Estimates from a network trained on simulations for possibly hypothetical materials (not first-principles results).

According to ML-r2SCAN meta-GGA, La₂MgH₈ (#71) has an effective mass (holes) of 0.63 m0.